| Crystal | Symmetry | Case | Method | Formation energy before relaxation [eV] |
|---|---|---|---|---|
| K₄Ba₃Sn₁₂Se₂O₃₅ | P321 | neutral V_{Ba} defect, Ba-rich conditions | ML-DFT (r2SCAN) | 12.3 |
| SrB₄O₇ | Pnma | neutral V_{Sr} defect, Sr-rich conditions | ML-DFT (r2SCAN) | 12.3 |
| Sc₂Mn₃Cu₂ | Cmmm | neutral V_{Mn} defect, Mn-rich conditions | ML-DFT (r2SCAN) | 1.35 |
| In3AlN | Cmcm | neutral Al vacancy, Al-rich | ML-DFT (r2SCAN) | 1.65 |
| Ra₂Be₂As₂O | P6₃/mmc | neutral V_{As} defect, As-rich conditions | ML-DFT (r2SCAN) | 4.43 |
| GeMo₂O₈ | P3̄1c | neutral V_{O} defect, O-rich conditions | ML-r2SCAN+rVV10 | 4.54 |
| Nb₄AuC₃ | P6₃/mmc | neutral V_{C} defect, C-rich conditions | ML-DFT (r2SCAN) | 1.34 |
| BaSe₂ | C2/c | neutral V_{Se} defect, Se-rich conditions | ML-r2SCAN+rVV10 | 1.31 |
| Zr₂Pd₂Cu₁₅ | R3̄m | neutral V_{Zr} defect, Zr-rich conditions | ML-DFT (r2SCAN) | 3.11 |
| Pd₂As | Pnma | neutral V_{Pd} defect, Pd-rich conditions | ML-DFT (r2SCAN) | 0.79 |
| YFe₃Al₉ | R32 | neutral V_{Y} defect, Y-rich conditions | ML-DFT (r2SCAN) | 3.94 |
| Be₂Ge₂As₃Sb | C2 | neutral V_{Be} defect, Be-rich conditions | ML-DFT (r2SCAN) | 2.43 |